Surrogate-model predictions for real and hypothetical materials:

According to ML-r2SCAN with HSE06 band edges, the H_i defect in Ag2BeSnS4 (space group I-42m, #121) (defect formation energy minimized over growth conditions) (remark: further charges may be stable) has a formation energy with Fermi level at valence band top (charge +1) of 0.53 eV.

At the ML-DFT (r2SCAN) level, Ba2MgNbSe6 (space group Fm-3m, #225) shows an interband ε2 (1 eV) of 1.69.

At the ML-DFT (r2SCAN) level, TbYGe (space group P63mc, #186) shows a resistivity times mean free path along worst axis of 49.6 ×10⁻¹⁶ Ω m².

According to ML-r2SCAN + spin-orbit coupling, Si2C3H6F4 (space group P-1, #2) has a conduction spin splitting coefficient α of 0.0000 eV Å.

According to ML-r2SCAN+U, Ba3Ta2MoTe9 (space group P-3m1, #164) has a spin polarisation of current of -14 %.

At the ML-r2SCAN+rVV10 level, Ca3LaSi4 (space group R-3m, #166) shows a Young's modulus of 97 GPa.

At the ML-r2SCAN shifted to the HSE06 gap level, Mg3B2N4 (space group Pnnm, #58) shows a birefringence at long wavelengths of 0.174.

According to ML-DFT (r2SCAN), Ra3Br4Cl2F24 (space group P3) has a predicted least direct gap with spin-orbit coupling of 3.96 eV.

At the ML-DFT (r2SCAN) level, Cr4O (space group I4/m, #87) shows a lead of parallel spins over the best other order of -287 meV per magnetic atom.

According to ML-DFT (r2SCAN), Mg2Au5Al (space group Pbam, #55) has a sunlight absorbed by an opaque piece of 19.1 %.

At the ML-r2SCAN+U and HSE06 level, Mn2Fe2O7 (space group Fd-3m, #227) shows a reflectance below the gap of 0.227.

At the ML-hybrid DFT (HSE06) level, the (101) surface of SrGdMnGaO6 (space group P21, #4) (from the bulk band edges) shows an electron affinity of 3.59 eV.